Approximate values from a learned model for materials that may not exist (not simulated directly)

* ZrGa8C7 (R-3m): ML-DFT (r2SCAN) ωp 1.6 eV